- Cu(Au) alloy at 650 K: ML-r2SCAN meta-GGA free energy of grain boundary segregation -0.33 eV
- Sm3Tc4Zn4 (Immm): ML-r2SCAN, quasi-harmonic to first order mean linear thermal expansion coefficient at 300 K from r2SCAN 10.5 10⁻⁶/K
- Na2GePtF10 (P2/c, #13): ML-r2SCAN meta-GGA ε_inf 2.23
- Ti2V3Al2 (C2/m, #12): ML-r2SCAN meta-GGA G 65 GPa
- Sr3Bi2Te2O4 (R-3m), (0001) surface: ML-r2SCAN+rVV10 VBM depth below vacuum 5.44 eV
- Al(111)/SrHfO3(001), fit 2: ML-r2SCAN+rVV10 (remark: this method failed a lab check) work of separation 1.30 J/m²
- Mg0.68Zn0.32Ox glass: ML-r2SCAN meta-GGA (remark: a learned potential made the glass) ε(0) 10.5
- Ba3Ir on amorphous ZrO2 with 4.5 O/nm² between them: ML-r2SCAN meta-GGA (remark: a learned potential made the glass; this method failed a lab check) eWF 3.45 eV
- MnCoGe2 (F-43m): ML-r2SCAN meta-GGA estimated band gap 0.00 eV
- RuAu3(IO3)6 (P-1, #2): ML-r2SCAN meta-GGA bulk modulus B0 28.8 GPa
- Na6PdSn2 (R-3m, #166): ML-r2SCAN meta-GGA intrinsic resistivity at 300 K 56 μΩ cm
- ZrSi2/AlN(10-10) Schottky contact: ML-r2SCAN meta-GGA specific interfacial energy 1.85 J/m²